Estimates, from a fitted model

# ML-estimated lattice constant a [Å]; ML-estimated thermal conductivity [W/(m K)]; ML-estimated atomic volume [Å³]; ML-estimated shear modulus [gigapascals]; ML-estimated melting point [K]
InOP2Sr (I4/mmm) = 4.301 2.28 20.3 35.7 1398
Ba6K2O17Ru2V2 (P6_3/mmc) = 6.39 1.29 16.10 30.0 1567
Yb5P12Pd19 (P-62m) = 8.10 11.5 15.44 42.8 1389
Nb2SB0.02C0.98 (P6_3/mmc) = 3.263 25.0 13.62 99 2409
DyGaRh2 (Fm-3m) = 6.289 34.0 16.57 57 1783
C9Ni3O9Sm (P6_3mc) = 9.06 3.77 15.27 20.6 1045
Er2Ga8Ni (P4/mmm) = 4.179 31.5 17.69 45.8 1197
BiFGeS3Zn (P4/nmm) = 7.25 0.84 21.6 21.8 1012
Sr3LaRhO6 (R-3c) = 9.31 1.48 14.78 58 2092
Bi4Cs2OSr8 (I4/mmm) = 5.466 0.64 37.7 15.3 1429
KAu0.8Ni0.2 (Pm-3m) = 5.443 7.7 30.7 8.8 822
B2Sc3Tl5 (P4/mbm) = 5.905 18.3 19.70 33.3 1281
CuGa0.81In0.19Te2 (I-42d) = 6.123 3.87 27.4 23.8 1060
Mn0.25Fe0.8Te (P4/nmm) = 4.104 2.81 23.5 15.5 1142
OSeSr2 (P4/nmm) = 4.681 3.85 23.7 29.7 2007
Ti5.024Si2.44Al0.5146Co0.0214 (P63/mcm) = 7.68 9.6 15.66 90 2194